Estimates, from a fitted model

compound | ML-estimated hardness H [GPa]
lithium erbium germanide Li6ErGe4 = 3.24
BC = 34.2
Pb0.95Fe0.12Nb1.88Ti0.05Ta0.01O6 = 4.44
zinc praseodymium copper sulfide ZnPrCuS3 = 2.96
Ni-Rh compound Ni0.27Rh1.73 = 1.17
Cu-Pd compound Cu1.7Pd0.3 = 3.02
SiC0.9Ge0.1 = 26.0
Cu0.03As1.94Pd0.0294Te2.9106 = 1.37